Neural-network predictions for known or invented materials (not first-principles results)

According to ML-r2SCAN, Al$_2$SrGeO$_6$ in No. 12 has a valence-band hole effective mass of 2.6 mₑ. At the ML-r2SCAN+U level, MnNiLaO$_6$ in No. 149 shows a valence-band hole effective mass of 5 mₑ. According to ML-r2SCAN+U, CrMnTi4O12 in P1 has a valence-band hole effective mass of 11 mₑ. According to ML-r2SCAN+U, In$_2$Mn$_2$Y$_2$CaO$_9$ in No. 115 has a valence-band hole effective mass of 4 mₑ. At the ML-r2SCAN level, CdLa$_4$Ca$_3$I$_3$BrO$_{12}$ in No. 16 shows a valence-band hole effective mass of 1.4 mₑ. At the ML-r2SCAN level, ReNdO$_4$ in No. 1 shows a valence-band hole effective mass of 5 mₑ. According to ML-r2SCAN, SrPo$_2$O$_5$ in No. 5 has a valence-band hole effective mass of 1.4 mₑ. At the ML-r2SCAN+rVV10 level, Ba$_3$H$_4$N$_2$OS in No. 1 shows a valence-band hole effective mass of 4 mₑ.